These calculated values have been blurred a little, so none is exact

Formula & Space group & Case & Method & Remark & Result \\
\hline
bulk 2H-MoS2 & - & F_S-Se_S complex & approximate HSE06 & F_S–Se_S(-1) has its parts in two layers & binding energy of the pair in charge state -1 0.01 eV \\
rutile GeO2 & - & nearest-neighbour configuration of the N-on-O substitution and the F-on-O substitution & approximate HSE06 & F_O–N_O(+4) may not be converged & binding energy (positive if they attract) (F_O(+1) + N_O(+3) → F_O–N_O(+4)) -0.73 eV \\
B1 MgO & - & one H atom in an interstitial position immediately neighbouring Sc at a site normally held by Mg & approximate HSE06 & - & binding energy (positive if they attract) (between neutral defects) 3.42 eV \\
rhombohedral LaAlO3 & R-3c & Ca_La-V_La pair & approximate HSE06 & Ca_La–v_La(-4) may not be converged & reaction energy gain for Ca_La(-1) + v_La(-3) → Ca_La–v_La(-4) -0.58 eV \\
4H-SiC & - & nearest-neighbour pair of one Be atom in place of a host Si atom and the O_C substitutional defect & approximate HSE06 & - & binding energy of the 0 complex 3.11 eV \\
m-HfO2 & - & complex of lanthanum at a hafnium site and a W_Hf substitution & approximate HSE06 & - & binding energy (attraction positive) for La_Hf(-1) + W_Hf(+2) → La_Hf–W_Hf(+1) 0.44 eV \\
wurtzite GaN & - & B on Ga's site next to S on N's site & approximate HSE06 & - & neutral complex dissociation energy 0.65 eV \\
monoclinic ZrO2 & P21/c & Si occupying one Zr site paired with the F interstitial at nearest-neighbour distance & approximate HSE06 & Si_Zr–F_i can rearrange into a lower defect; F_i can rearrange into a lower defect & complex binding energy for total charge -1 1.01 eV \\
bixbyite In2O3 & - & complex of C on the O sublattice and the Zr-on-In substitution at nearest-neighbour separation & approximate HSE06 & the host may rearrange around C_O–Zr_In(+5); C_O–Zr_In(+5) may not be converged; the host may rearrange around C_O(+4) & reaction energy gain for C_O(+4) + Zr_In(+1) → C_O–Zr_In(+5) -1.67 eV \\
InGaZnO4 & P2/m & single O vacancy immediately neighbouring substitutional Mg on the Zn site, an ordered alloy & approximate HSE06 & - & E_B (neutral) -0.6 eV \\
diamond-cubic Ge & Fd-3m & Al on the Ge sublattice as a nearest neighbour of one Sn atom in place of a host Ge atom & approximate HSE06 & - & binding energy with the Fermi level at the conduction band's bottom -0.27 eV \\
wurtzite ZnO & - & nearest-neighbor pair of a vacant zinc site and magnesium replacing a zinc atom & approximate HSE06 & - & binding energy for Mg_Zn(0) + v_Zn(+1) → Mg_Zn–v_Zn(+1) 0.09 eV \\